According to ML-DFT-r2SCAN, the zinc sulfide (001)–hafnium monosilicide interface has an interface energy of 0.2 J/m². At the ML-DFT-r2SCAN level, ScRu on ZnS(001) shows an interface energy of -0.8 J/m². At the ML-DFT-r2SCAN level, the diamond (100)–scandium trialuminide interface shows an interface energy of 3.5 J/m². At the ML-DFT-r2SCAN level, the zinc oxide (000-1)–Sc3Si5 interface shows an interface energy of -4.6 J/m².